Please note that all values here are machine-learned estimates of the indicated method's results, not actual calculations or measurements. Some random noise has been added.

Entry for fluorite-type CaF2(111) coated with Sn(100), with B at 4.4 atoms per nm² at the boundary (remark: not checked against measurements): ML-r2SCAN work of separation = 0.10 J/m².
The value we adopt for the ML-HSE06 defect binding energy (pair and separate parts all uncharged, positive means bound) of As at a site normally held by C paired with Ti occupying one Si site at nearest-neighbour distance in 4H-SiC is about 0.5 eV.
We report the ML-HSE06 binding energy (cost of moving the two defects far apart, all species neutral) for interstitial S immediately neighbouring one Ag atom in an interstitial position in 3C-SiC as 2.6 eV.
For an interface between Na and Si(001) containing substitutional Sn on the Si site (remark: an idealized interface), the ML-r2SCAN dopant segregation energy (positive if the dopant prefers the semiconductor interior to every interface site) is -1.17 eV.
We report the ML-HSE06 neutral-pair binding energy (positive when the pair is more stable than its separate neutral parts) for P substituting for Ca and B at an interstitial site on neighbouring sites in CaF2 (Fm-3m) as 4.6 eV.
With exchange and correlation described by ML-HSE06, the neutral-state binding energy for the nearest-neighbour pair of substitutional Ga on the C site and Al at a site normally held by C in C is 1.04 eV.
For the Fe(110)-on-NiGe(210) (MnP structure) interface carrying 0.47 ML of Cr (remark: not checked against measurements), the relaxed interfacial work of separation expected from ML-r2SCAN is 3.70 J/m².
We consider the Na_Ge substitutional defect immediately neighbouring substitutional Nb in germanium, for which the ML-HSE06 neutral complex binding energy is 2.7 eV.
As for the Cu(111)/HfO2(111) (baddeleyite structure) boundary decorated with an amount of H equivalent to 0.67 ML (remark: this method failed a lab check: a work of adhesion's change between two substrates), the relaxed work of adhesion with ML-r2SCAN+rVV10 comes out at 0.5 J/m2.
ML-HSE06 predicts the binding energy for the nearest-neighbour configuration of one Be atom in place of a host Hf atom and a single F atom replacing O in HfZrO4 (remark: all defects neutral) to be 4.93 eV.
At the ML-HSE06 level, the neutral-pair binding energy (positive when the pair is more stable than its separate neutral parts) for the Zn-on-Ge substitution next to one Si atom in place of a host O atom in quartz-type GeO2 is 6.5 eV.
The ML-r2SCAN number for the best-site segregation energy (interface minus semiconductor interior) of a single Fe interstitial at the boundary between Si(001) and a film of amorphous ErLaO3 (remark: an idealized interface; a learned potential made the glass) is -1.22 eV.
According to ML-HSE06, the binding energy (neutral pair relative to its separate neutral parts, positive if bound) for the nearest-neighbour configuration of a single Na atom replacing Al and the B interstitial in zinc-blende AlAs equals 4.26 eV.
For a system consisting of a complex of one F atom in an interstitial position and Ta at an interstitial site at nearest-neighbour separation in hafnon, HfSiO4, the ML-HSE06 binding energy (energy released when two neutral defects form a neutral pair) is 6.1 eV.
